Task: estimate the ML-DFT-r2SCAN result for the a-SiO2/a-HfO2 heterostructure with a ternary oxide interlayer of 75 cation% Sr and 25 cation% Sm (remark: a learned potential made the glass; this method failed a lab check; the HfO2 is largely crystalline).
Answer: ΔV_th -1.026 V

Q: What does ML-DFT-r2SCAN give for amorphous SiO2/HfO2 with an oxide layer of 50% Be and 50% Ge (remark: a learned potential made the glass; this method failed a lab check; the HfO2 is largely crystalline)?
A: The ΔV_th is 0.089 V.

Task: estimate the ML-DFT-r2SCAN result for the a-SiO2/a-HfO2 heterostructure with a ternary oxide interlayer of 50 cation% Ac and 50 cation% Y (remark: a learned potential made the glass; this method failed a lab check; the HfO2 is largely crystalline).
Answer: ΔV_th -0.518 V

Task: estimate the ML-DFT-r2SCAN result for the a-SiO2/a-HfO2 heterostructure with a ternary oxide interlayer of 75 cation% Tb and 25 cation% Zr (remark: a learned potential made the glass; this method failed a lab check; the HfO2 is largely crystalline).
Answer: ΔV_th -0.332 V

Q: What does ML-DFT-r2SCAN give for the a-SiO2/a-HfO2 heterostructure with a ternary oxide interlayer of 75 cation% Tb and 25 cation% Pr (remark: a learned potential made the glass; this method failed a lab check; the HfO2 is largely crystalline)?
A: The ΔV_th is -0.470 V.

Task: estimate the ML-DFT-r2SCAN result for the a-SiO2/a-HfO2 heterostructure with a ternary oxide interlayer of 75 cation% V and 25 cation% Mg (remark: a learned potential made the glass; this method failed a lab check; the HfO2 is largely crystalline).
Answer: ΔV_th -0.198 V

Q: What does ML-DFT-r2SCAN give for the a-SiO2/a-HfO2 heterostructure with a ternary oxide interlayer of 75 cation% P and 25 cation% W (remark: a learned potential made the glass; this method failed a lab check; the HfO2 is largely crystalline)?
A: The ΔV_th is -0.462 V.

Task: estimate the ML-DFT-r2SCAN result for the a-SiO2/a-HfO2 interface with ZrO_x interlayer (Zr dose 3.6×10¹⁴ cm⁻²) (remark: a learned potential made the glass; this method failed a lab check; the HfO2 is largely crystalline).
Answer: ΔV_th -0.091 V

Q: What does ML-DFT-r2SCAN give for the a-SiO2/a-HfO2 heterostructure with a ternary oxide interlayer of 50 cation% B and 50 cation% Sc (remark: a learned potential made the glass; this method failed a lab check; the HfO2 is largely crystalline)?
A: The ΔV_th is -0.173 V.

Task: estimate the ML-DFT-r2SCAN result for the a-SiO2/a-HfO2 heterostructure with a ternary oxide interlayer of 75 cation% W and 25 cation% P (remark: a learned potential made the glass; this method failed a lab check; the HfO2 is largely crystalline).
Answer: ΔV_th -0.269 V

Task: estimate the ML-DFT-r2SCAN result for the a-SiO2/a-HfO2 interface with VO_x interlayer (V dose 3.6×10¹⁴ cm⁻²) (remark: a learned potential made the glass; this method failed a lab check; the HfO2 is largely crystalline).
Answer: ΔV_th -0.233 V

Task: estimate the ML-DFT-r2SCAN result for the a-SiO2/a-HfO2 heterostructure with a ternary oxide interlayer of 75 cation% Ba and 25 cation% Li (remark: a learned potential made the glass; this method failed a lab check; the HfO2 is largely crystalline).
Answer: ΔV_th -1.304 V